Values estimated by a neural network for real and hypothetical materials (not calculations):

SrSi7P10 [P1] by ML-hybrid DFT (HSE06) -> clamped-ion dielectric permittivity ε(∞) 9.5
ordered Hf0.75Zr0.25S2 [R-3m], aluminum atom occupying a zirconium lattice site (Al(Zr)) by ML-r2SCAN+rVV10 with HSE06 band edges (remark: further charges may be stable) -> E(0/+1) - E_VBM 0.21 eV
TlIn2 [P6/mmm], (11-22) surface by ML-r2SCAN+rVV10 -> specific surface energy 0.49 J m⁻²
Na3Sb(0001) on top of InP(111)B by ML-r2SCAN+rVV10 with HSE06 band edges -> hole barrier from the film into the substrate 0.39 eV